Estimates, from a fitted model

For each compound: ML-estimated band gap [electron volts]; ML-estimated formation energy [eV/atom]; ML-estimated point of fusion [K]
K₃Ta₃B₂S₀.₃₆O₁₁.₆₄, 4.0 -2.8 1577
Nb₂S₅, 0.9 -1.0 1345
Ca₂AgAsS₄, 2.4 -1.2 1245
Na2NbAgS4, 2.6 -1.0 962
MgYLiS₃, 3.7 -2.0 1564
CrCl₂.₇I₀.₃, 1.9 -1.3 833
Hg₅SbTe₄Br₅, 2.0 -0.40 660
SrMgSnO0.6Se3.4, 2.2 -1.4 1253
KCeSeS, 2.3 -2.1 1714
RbTa₂Br₃O₁₃, 4.0 -1.1 886
Fe₀.₆₃P₁.₃₇O₃, 3.1 -2.0 962
Cu₁.₆₁Ag₀.₃₉ZnGeS₄, 2.1 -0.56 1255
Lu(TlS₂)₃, 1.5 -0.74 954
Cs₃Nb₂S₁₀.₈₉O₀.₁₁, 2.0 -1.0 923
Ca₀.₀₅Cd₀.₉₅F₂, 6.9 -2.5 1316
Ba₂HoInSe₅, 2.3 -1.8 1508
Ba₃GaSb₃, 0.65 -1.0 1342
AsOI, 2.5 -0.77 585
KCe₃P₂S₁₀, 2.6 -1.6 1454
KLa₂TaO₆, 4.6 -3.3 2204
AgBiO2, 2.1 -0.8 1201
Ag₂Co₂SSe₂, 0.53 -0.27 1066
FeSe₁.₉₆S₀.₀₄, 1.0 -0.37 1328
Ir₂Sn₃S₃, 0.74 -0.59 1488
Hf₀.₀₅S₁.₉₆Ru₀.₉₅, 1.4 -0.73 1869
Cl₇HfK₂MnN, 3.5 -1.9 793
SrGaCoS3, 1.6 -1.3 1404
LaAs0.05P0.95, 0.45 -1.7 2209
CsI0.2Br0.8, 6.5 -2.0 909
Zr2As2O9, 5.4 -2.6 1765
Er₀.₁Ho₀.₉Ni₀.₉₂Sb, 0.17 -1.0 1782
Na₂.₅Y₀.₄Nb₀.₆Cl₆, 2.4 -2.0 743